Estimates from a network trained on simulations for possibly hypothetical materials (not simulated directly):

Calculations on the interface of Ga0.4375In0.5625As with GaSb0.6875As0.3125, (001) orientation, at the in-plane lattice constant of GaAs0.1875Sb0.8125 with ML-HSE06 with spin–orbit coupling (remark: this method failed a lab check) yield a valence band offset of In0.5625Ga0.4375As with respect to GaAs0.3125Sb0.6875 of -0.39 eV. Calculations on In0.5625Ga0.4375As0.875P0.125/InAs on In0.0625Ga0.9375Sb(001) with ML-HSE06 with spin–orbit coupling (remark: this method failed a lab check) yield a valence band offset of In0.5625Ga0.4375As0.875P0.125 with respect to InAs of 0.14 eV.